# Machine-learning estimates (not first-principles results)

With ML-r2SCAN+rVV10, we obtain for monoclinic CuBi8Sb6Te5 [Cm, No. 8] a ratio of absorption cross-section to particle volume for a small sphere suspended in water at wavelengths of 400 to 700 nm of 7.75 μm²/μm³.
Calculations on orthorhombic Ba2MgSn7 [Cmm2, No. 35] with ML-r²SCAN yield a ratio of absorption cross-section to particle volume for a small sphere suspended in water at wavelengths of 400 to 700 nm of 13.3 μm²/μm³.
With ML-r2SCAN+rVV10, we obtain for tetragonal Ba10Ga2BiPd2 [P4/mmm, No. 123] a ratio of absorption cross-section to particle volume for a small sphere suspended in water at wavelengths of 400 to 700 nm of 26.6 μm²/μm³.
Calculations on rhombohedral CuTiSe2 [R-3m, No. 166] with ML-r²SCAN yield a ratio of absorption cross-section to particle volume for a small sphere suspended in water at wavelengths of 400 to 700 nm of 14.7 μm²/μm³.
Calculations on hexagonal ScNb6Si6 [P6/mmm, No. 191] with ML-r²SCAN yield a ratio of absorption cross-section to particle volume for a small sphere suspended in water at wavelengths of 400 to 700 nm of 12.9 μm²/μm³.
Calculations on trigonal CaYRh2As2 [P-3m1, No. 164] with ML-r²SCAN yield a ratio of absorption cross-section to particle volume for a small sphere suspended in water at wavelengths of 400 to 700 nm of 26.1 μm²/μm³.
Calculations on TaNbWMg3 [P21/m] with ML-r²SCAN yield a ratio of absorption cross-section to particle volume for a small sphere suspended in water at wavelengths of 400 to 700 nm of 12.7 μm²/μm³.
With ML-r²SCAN, we obtain for tetragonal Sr2LaAl7 [P-4m2, No. 115] a ratio of absorption cross-section to particle volume for a small sphere suspended in water at wavelengths of 400 to 700 nm of 12.0 μm²/μm³.